Values estimated by a neural network for known or invented materials

CaRbI3 (Pnma, #62) | ML-r²SCAN+rVV10 | electron effective mass: 0.90 m_e